{"formula": "ZnV₂O₆ (zinc metavanadate)", "sg": "Pnma", "xc": "ML-r2SCAN meta-GGA", "E [GPa]": 129}
{"formula": "PdAlSi", "sg": "F4̄3m", "xc": "ML-r2SCAN meta-GGA", "ε_2^inter(1.25 eV)": 2.63}
{"formula": "K₂IrO₃N", "sg": "Cmcm", "xc": "ML-r2SCAN meta-GGA", "ferromagnetic stabilization energy relative to the lowest competing magnetic order [meV per magnetic atom]": -8}
{"formula": "Ra₃Ti₁₅H₄O₃₅", "sg": "Cmm2", "xc": "ML-r2SCAN meta-GGA", "largest phonon DOS gap [cm⁻¹]": 2282}
{"formula": "BiOF (bismuth oxyfluoride)", "sg": "P4/nmm", "xc": "ML-r2SCAN meta-GGA", "vibrational Helmholtz energy A_vib at 298 K [meV per atom]": -8}
{"formula": "LaMgAl₆Si₄Ag", "sg": "R3̄m", "xc": "ML-r2SCAN meta-GGA", "Poisson's coefficient ν": 0.260}
{"formula": "Ga₂AsP(100) [P4̄m2] [zincblende (110)] on a SrBi₂Ta₂O₉(100) [Cmc2₁] substrate, fit 2", "xc": "ML-r2SCAN+rVV10", "shortest nearest-neighbor distance across the interface [angstrom]": 1.86}
{"formula": "Ca4ScPd5", "sg": "P4/mmm", "xc": "ML-r2SCAN meta-GGA", "700–1350 nm absorption cross section per volume of a sphere in water in the small-particle limit [μm²/μm³]": 4.07}
{"formula": "As₃P₃N₁₀", "sg": "Pbcn", "xc": "ML-r2SCAN meta-GGA", "electron DOS effective mass [m₀]": 1.41}
{"formula": "Sr₂Ca₄Bi₃F₂", "sg": "I4/mmm", "xc": "ML-r2SCAN+rVV10", "ε_2^inter(0.5 eV)": 8.1}
{"formula": "HgTc₂O₈", "sg": "P3̄m1", "xc": "ML-r2SCAN meta-GGA", "vibrational Helmholtz energy A_vib at 200 K [meV per atom]": 48.3}
{"formula": "BaBi(PO₄)₂", "sg": "P3̄", "xc": "ML-r2SCAN shifted to the HSE06 gap", "zero-frequency electronic birefringence Δn(0)": 0.202}
{"formula": "La₂CoCrO₆", "sg": "P2₁/c", "xc": "ML-r2SCAN+U shifted to the HSE06 gap", "predicted E_onset − E_g [eV]": 0.354}
{"formula": "C11H15RhO", "sg": "P-1", "xc": "ML-r2SCAN+SOC", "linear-in-k valence-band spin-splitting parameter [eV Å]": 0.0000}
{"formula": "BiYSe₂", "sg": "R3̄m", "xc": "ML-r2SCAN meta-GGA", "reflectivity (450 nm) [%]": 35.8}
{"formula": "CsCoCrF₆", "sg": "C2/m", "xc": "ML-r2SCAN and HSE06", "ionic dielectric constant ε_ion": 4.35}
{"formula": "MnNbP2", "sg": "Pmc21", "xc": "ML-r2SCAN meta-GGA", "DOS at the Fermi level [per eV per atom]": 0.371}
{"formula": "Sr₆Sc₄AlCu₃W₂O₂₄", "sg": "P3̄m1", "xc": "ML-r2SCAN+SOC", "conduction-band spin-splitting coefficient α [eV Å]": 0.0000}
{"formula": "Ta₂Ru₃", "sg": "I4/mmm", "xc": "ML-r2SCAN meta-GGA", "saturation magnetisation μ_0M_s [T]": 0.063}
{"formula": "C₈H₈Cd₂N₁₆", "sg": "P2₁/c", "xc": "ML-r2SCAN+SOC", "CB spin splitting [meV]": 0.0}
{"formula": "CsRbK₂SeCl₂", "sg": "I4mm", "xc": "ML-r2SCAN+rVV10 shifted to the HSE06 gap", "real part of the complex refractive index at 589 nm": 1.74}
{"formula": "Sc₅PoIn₃", "sg": "P6₃/mcm", "xc": "ML-r2SCAN meta-GGA", "remark": "probably metallic, and in good metals electrons carry most of the heat", "amorphous limit of the lattice thermal conductivity [W/(m·K)]": 0.644}
{"formula": "Mg5Sc5Fe2Co2Cu", "sg": "P-6m2", "xc": "ML-r2SCAN meta-GGA", "ε_2^inter(3 eV)": 11.3}
{"formula": "CuAg₇At₇Cl₁₅", "sg": "P1̄", "xc": "ML-r2SCAN+rVV10 shifted to the HSE06 gap", "Abbe number": 7.6}